Surrogate-model predictions

tetragonal W2B (101) on a tetragonal YSi2 (001) substrate
functional: ML-predicted r2SCAN+rVV10
ideal work of separation: 4.2 J m⁻²

cubic V3Si (110) on a cubic Pd16S7 (110) substrate
functional: ML-predicted r2SCAN+rVV10
ideal work of separation: 4.6 J m⁻²

monoclinic NbSe3 (001) on a cubic Co2MnGa (110) substrate
functional: ML-predicted r2SCAN+rVV10
ideal work of separation: 1.7 J m⁻²

tetragonal WSi2 (110) on a rhombohedral InSe (0001) substrate
functional: ML-predicted r2SCAN+rVV10
remark: this method failed a lab check: work of separation
ideal work of separation: 0.7 J m⁻²

hexagonal TiB2 (0001) on an ε-ZnO2H2 (001) substrate
functional: ML-predicted r2SCAN+rVV10
remark: this method failed a lab check: work of separation
ideal work of separation: 3.1 J m⁻²

P-3m1 CaI2(0001) on C2/c ZrMo2O8(20-1)
functional: ML-predicted r2SCAN+rVV10
ideal work of separation: 0.3 J m⁻²

body-centered cubic Ta (110) on a cubic SrTe (100) substrate
functional: ML-predicted r2SCAN+rVV10
remark: this method failed a lab check: work of separation
ideal work of separation: 1.2 J m⁻²

I4/mmm WSi2(101) on Fm-3m Pb(100)
functional: ML-predicted r2SCAN+rVV10
ideal work of separation: 1.5 J m⁻²

rhombohedral Ni3S2 (10-11) on a cubic MgAu (111) substrate
functional: ML-predicted r2SCAN+rVV10
ideal work of separation: 1.7 J m⁻²

interface between Au (001) and Mg-terminated MgB2 (0001)
functional: ML-predicted r2SCAN+rVV10
remark: this method has passed no lab check, and failed one on pairs that react
ideal work of separation: 3.1 J m⁻²

interface between Rh (111) and 4H-type SiC (11−20)
functional: ML-predicted r2SCAN+rVV10
remark: this method failed its lab check
ideal work of separation: 3.8 J m⁻²

orthorhombic Pd3B (001) on a rhombohedral KLaO2 (10-14) substrate
functional: ML-predicted r2SCAN+rVV10
remark: this method failed a lab check: work of separation
ideal work of separation: 0.8 J m⁻²

tetragonal SnO (001) on an orthorhombic Sr3Sn2O7 (100) substrate
functional: ML-predicted r2SCAN+rVV10
ideal work of separation: 0.4 J m⁻²

tetragonal V3B2 (100) on a tetragonal AgGaS2 (101) substrate
functional: ML-predicted r2SCAN+rVV10
remark: this method failed a lab check: work of separation
ideal work of separation: 3 J m⁻²

orthorhombic perovskite BaTiO3 (100) on a layered hexagonal MgMoN2 (10-12) substrate
functional: ML-predicted r2SCAN+rVV10
ideal work of separation: 1.9 J m⁻²

cubic AuZn (110) on an orthorhombic Sc2S3 (001) substrate
functional: ML-predicted r2SCAN+rVV10
remark: this method failed a lab check: work of separation
ideal work of separation: 0.9 J m⁻²

rhombohedral Bi3Se4 (0001) on a trigonal SiTe2 (01-11) substrate
functional: ML-predicted r2SCAN+rVV10
ideal work of separation: 0.2 J m⁻²

Im-3m Fe(110) on I-42d AgInSe2(103)
functional: ML-predicted r2SCAN+rVV10
remark: this method failed a lab check: work of separation
ideal work of separation: 2.1 J m⁻²

interface between Al (111) and rutile-type GeO2 (101)
functional: ML-predicted r2SCAN+rVV10
remark: this method failed a lab check: a work of adhesion's change between two substrates
ideal work of separation: 2.4 J m⁻²

antifluorite Ir2P (110) on a cubic K2Se (110) substrate
functional: ML-predicted r2SCAN+rVV10
remark: this method failed a lab check: work of separation
ideal work of separation: 1 J m⁻²

interface between TiN (001) and Sr-terminated SrHfO3 (010)
functional: ML-predicted r2SCAN+rVV10
remark: this method failed a lab check: a work of adhesion's change between two substrates
ideal work of separation: 1 J m⁻²

cubic SiC2N4 (100) on a trirutile-type MgTa2O6 (100) substrate
functional: ML-predicted r2SCAN+rVV10
ideal work of separation: 2.1 J m⁻²

tetragonal AgInS2 (110) on a cubic AlAs (110) substrate
functional: ML-predicted r2SCAN+rVV10
ideal work of separation: 1.6 J m⁻²

Ta(110) on WO2(111) (tugarinovite structure)
functional: ML-predicted r2SCAN+rVV10
remark: this method has passed no lab check, and failed one on pairs that react
ideal work of separation: 3.4 J m⁻²